Lu2CCl2 in bilayer form
functional: ML-r2SCAN+rVV10
remark: this method failed a lab check
work of separation: 0.236 J m⁻²

CuTe in bilayer form
functional: ML-r2SCAN+rVV10
remark: this method failed a lab check
work of separation: 0.344 J m⁻²

bilayer NbTe2Br2
functional: ML-r2SCAN+rVV10
remark: this method failed a lab check
work of separation: 0.239 J m⁻²

bilayer GaPdTe
functional: ML-r2SCAN+rVV10
remark: this method failed a lab check
work of separation: 0.409 J m⁻²

AgNH3Br in bilayer form
functional: ML-r2SCAN+rVV10
remark: this method failed a lab check
work of separation: 0.325 J m⁻²

CaB2N2H10 in bilayer form
functional: ML-r2SCAN+rVV10
remark: this method failed a lab check
work of separation: 0.277 J m⁻²

NaNbCl6 in bilayer form
functional: ML-r2SCAN+rVV10
remark: this method failed a lab check
work of separation: 0.219 J m⁻²

Bi2TeSe2 in bilayer form
functional: ML-r2SCAN+rVV10
remark: this method failed a lab check
work of separation: 0.291 J m⁻²

YI3 in bilayer form
functional: ML-r2SCAN+rVV10
remark: this method failed a lab check
work of separation: 0.171 J m⁻²

bilayer Zr2AsSe2
functional: ML-r2SCAN+rVV10
remark: this method failed a lab check
work of separation: 0.343 J m⁻²

Cr3Te4 in bilayer form
functional: ML-r2SCAN+rVV10
remark: this method failed a lab check
work of separation: 0.390 J m⁻²

AlGeS in bilayer form
functional: ML-r2SCAN+rVV10
remark: this method failed a lab check
work of separation: 0.249 J m⁻²